NpCaCs3F9 in Cmc21, orthorhombic; ML-r²SCAN shifted to the HSE06 gap; refractive index extrapolated to infinite wavelength: 1.48
discandium trisulfide in P21/m, monoclinic; ML-r²SCAN shifted to the HSE06 gap with spin–orbit coupling; refractive index at 589 nm: 2.9
MoRb2O2Se2 in P312, trigonal; ML-r²SCAN+rVV10; maximum ωLO(Γ): 909 1/cm
PdNa2GeS4 in Pc, monoclinic, T/K = 300; ML-r2SCAN meta-GGA; thermal-conductivity-weighted median phonon lifetime: 7 ps